A fitted model's guesses for real and hypothetical materials:

With ML-HSE06, we obtain for Mg2(HfN2)S in P-4m2 a formation energy of -1.4 eV/atom. Calculations on cesium neptunium sulfide (CsNpS3) in Pm-3m, #221 with ML-r²SCAN+rVV10 yield a formation energy of -1.6 eV/atom. Calculations on Ca3MgBe4Se6S2 in R3m, #160 with ML-HSE06+D3 yield a formation energy of -1.4 eV/atom. With ML-r²SCAN, we obtain for bismuth rhenium oxide (Bi2Re3O12) in I4/mmm, #139 a formation energy of -1.6 eV/atom. Calculations on Sc2AuCu intermetallic in Amm2, #38 with ML-r²SCAN yield a formation energy of -0.6 eV/atom. With ML-r²SCAN, we obtain for scandium tantalum nitride (ScTaN4) in Immm, #71 a formation energy of -1.1 eV/atom. With ML-r²SCAN, we obtain for strontium copper fluoride (SrCuF4) in Cmmm, #65 a formation energy of -3.0 eV/atom. Calculations on Ti2RuPd intermetallic in P4/mmm, #123 with ML-r²SCAN yield a formation energy of -0.6 eV/atom. Calculations on sodium lanthanum vanadium antimonide (Na2La5V5Sb2) in Pc, #7 with ML-r²SCAN+rVV10 yield a formation energy of -0.3 eV/atom. Calculations on potassium cerium copper telluride (KCeCuTe3) in Cmcm, #63 with ML-r²SCAN+rVV10 yield a formation energy of -1.1 eV/atom. With ML-vdW-DF3-opt2, we obtain for ZnAsTe in P2_1/c, #14 a formation energy of -0.2 eV/atom. Calculations on chromium tin selenide (Cr2SnSe4) in Fd-3m, #227 with ML-r²SCAN yield a formation energy of -0.6 eV/atom. Calculations on ZrMnZnAu3 in Pm with ML-r²SCAN yield a formation energy of -0.4 eV/atom. Calculations on TiGeC4O12 in P321, #150 with ML-r²SCAN yield a formation energy of -1.7 eV/atom. Calculations on YAl intermetallic in Pnma, #62 with ML-r²SCAN yield a formation energy of -0.5 eV/atom. With ML-r²SCAN, we obtain for ordered Hg0.625Cd0.375S in I-4m2, #119 a formation energy of -0.4 eV/atom.